Sr$_{8}$Cu$_{4}$SCl$_{4}$O$_{7}$ (P$\bar{4}$2m) by ML-r2SCAN -> energy separation to the next conduction band 0.3 eV
NaSrAlH$_{6}$ (F$\bar{4}$3m) by ML-r2SCAN -> energy separation to the next conduction band 2.3 eV
C$_{7}$H$_{4}$Cl$_{2}$N$_{4}$ (P2$_{1}$/c) by ML-r2SCAN+rVV10 -> energy separation to the next conduction band 0.0 eV
RaMn2Sb2 (I4/mmm) by ML-r2SCAN+rVV10 -> energy separation to the next conduction band 0.5 eV
La$_{4}$Ta$_{2}$S$_{11}$ (Pc) by ML-r2SCAN+rVV10 -> energy separation to the next conduction band 0.1 eV
MoAsTe$_{2}$ (P$\bar{3}$m1) by ML-r2SCAN+rVV10 -> energy separation to the next conduction band 0.4 eV
TlSrF5 (C2/c) by ML-r2SCAN -> energy separation to the next conduction band 1.7 eV
Ca$_{3}$Am$_{4}$O$_{9}$ (I$\bar{4}$2m) by ML-r2SCAN -> energy separation to the next conduction band 0.1 eV
Y$_{6}$TiAu$_{2}$O$_{2}$F$_{28}$ (P$\bar{1}$) by ML-r2SCAN+rVV10 -> energy separation to the next conduction band 0.2 eV
KAgTiF6 (P-31c) by ML-r2SCAN -> energy separation to the next conduction band 0.0 eV
Se$_{3}$Li$_{4}$N$_{9}$O$_{3}$Na (P$\bar{1}$) by ML-r2SCAN+rVV10 -> energy separation to the next conduction band 0.1 eV
Tl$_{4}$Br$_{3}$Cl (Cmmm) by ML-r2SCAN+rVV10 -> energy separation to the next conduction band 0.4 eV
KLa$_{4}$Tl$_{3}$As$_{4}$F$_{4}$ (C2/c) by ML-r2SCAN -> energy separation to the next conduction band 0.2 eV
Ga$_{3}$CaO$_{4}$ (C2/m) by ML-r2SCAN -> energy separation to the next conduction band 1.9 eV
CsCaF$_{3}$ (Pm$\bar{3}$m) by ML-r2SCAN+rVV10 -> energy separation to the next conduction band 0.7 eV
C16H14Br3N3O (P-1) by ML-r2SCAN+rVV10 -> energy separation to the next conduction band 0.0 eV